These calculated values have been blurred a little, so none is exact

Task: estimate the approximate HSE06 result for F on N's site next to Li on Ga's site in wurtzite GaN in P63mc.
Answer: +1/0 ionization level above the VBM 0.61 eV

Task: estimate the approximate HSE06 result for O-site N with an adjacent O vacancy in charge state +1 in monoclinic ZrO2.
Answer: kinetic barrier to long-range diffusion (within the (1 0 0) plane) 2.01 eV

Task: estimate the approximate HSE06 result for the Cl_C-V_Si pair in 4H-SiC (remark: v_Si can rearrange into a lower defect).
Answer: neutral-state association energy 7.58 eV

Q: What does approximate HSE06 give for Ca on Hf's site next to Ti on Hf's site in monoclinic HfO2 (remark: the host may rearrange around Ca_Hf–Ti_Hf(0))?
A: The transition level above valence band (0/-2) is 0.93 eV.